Machine-learning estimates, not calculations

Task: estimate the ML-predicted r2SCAN result for Ge_Ir bound to a nearest-neighbour Ir vacancy in fcc Ir.
Answer: hopping barrier for long-range diffusion 2.14 eV

Task: estimate the ML-r2SCAN result for Ta migration by the interstitial mechanism in SiC [P63mc] (4H, charge +1).
Answer: kinetic barrier to long-range diffusion 2.34 eV

Task: estimate the ML-estimated r2SCAN result for the +1 state of interstitial Sb in Si3N4 [P63/m] (β-phase).
Answer: rate-limiting migration barrier 0.09 eV

Task: estimate the ML-predicted DFT-HSE06 result for vanadium hopping between interstitial positions in hexagonal WS2 [P6_3/mmc, no. 194] (bulk 2H, +2 charge state).
Answer: migration barrier 1.4 eV

Task: estimate the estimated HSE06 result for the 0 state of W(Zn) diffusing via V(Zn) in ZnS [F-43m] (zinc-blende).
Answer: hopping barrier for long-range diffusion 1.92 eV

Task: estimate the surrogate r2SCAN result for Te interstitial with charge 0 in Ga2O3 [C2/m] (β-phase).
Answer: diffusion barrier 0.35 eV

Task: estimate the ML-estimated r2SCAN result for the interstitial Cu atom in the -1 charge state in HfO2 [Pca21] (polar orthorhombic).
Answer: migration barrier 1.17 eV

Task: estimate the estimated r2SCAN result for Mo atom at an interstitial site [+1] in C [Fd-3m] (diamond-cubic).
Answer: migration barrier 2.74 eV

Q: What does ML-HSE06 give for the +2 state of Zr_int in SnO2 [P42/mnm] (rutile)?
A: The hopping barrier for long-range diffusion is 1.63 eV.

Q: What does surrogate r2SCAN give for interstitial Br [+3] in La2O3 (hexagonal)?
A: The kinetic barrier to long-range diffusion is 1.53 eV.

Task: estimate the ML-estimated r2SCAN result for N atom at an interstitial site in charge state -3 in GeO2 (α-quartz).
Answer: hopping barrier for long-range diffusion 1.56 eV

Q: What does ML-estimated r2SCAN give for Zn in interstitial configuration carrying total charge 0 in ZrO2 (monoclinic)?
A: The migration barrier is 2.17 eV.

Task: estimate the ML-HSE06 result for Ta atom at an interstitial site [+3] in YF3 (orthorhombic).
Answer: migration energy 1.95 eV

Task: estimate the ML-predicted r2SCAN result for Si atom at an interstitial site, q = +2 in Al2O3 [R-3c] (corundum).
Answer: long-range migration barrier 2.64 eV

Q: What does surrogate r2SCAN give for Sn atom at an interstitial site carrying total charge +2 in CdTe [F-43m] (zinc-blende)?
A: The hopping barrier for long-range diffusion is 0.85 eV.

Task: estimate the estimated r2SCAN result for S interstitial, q = -2 in bixbyite Y2O3.
Answer: migration barrier 1.61 eV